Machine-learning estimates, not calculations

[surrogate r2SCAN+rVV10] Fm3̄m Fe₃Si(111)/R3̄m Bi(0001) stack: ideal work of separation = 1.52 J m⁻²